AlAsP (P content 31.25%)/AlGaAs (Al content 31.25%) heterojunction grown on AlP(001) by ML-HSE06 with spin–orbit coupling (remark: this method failed a lab check) -> CBO (Al₀.₃₁₂₅Ga₀.₆₈₇₅As − AlAs₀.₆₈₇₅P₀.₃₁₂₅) 0.5 eV
In0.1875Al0.8125P0.8125Sb0.1875/GaAs0.8125P0.1875 on In0.625Al0.375As(001) by ML-HSE06 with spin–orbit coupling (remark: this method failed a lab check) -> CBO (GaAs₀.₈₁₂₅P₀.₁₈₇₅ − In₀.₁₈₇₅Al₀.₈₁₂₅P₀.₈₁₂₅Sb₀.₁₈₇₅) -0.2 eV